Learned estimates of DFT results for real and hypothetical materials (not first-principles results):

| Formula | Symmetry | Case | Theory | Surface energy [J/m2] |
|---|---|---|---|---|
| ScVB3 | Cmcm | (131) surface | ML-r2SCAN meta-GGA | 2.84 |
| Rh3InBi2 | P6/mmm | (0001) surface | ML-r2SCAN+rVV10 | 1.12 |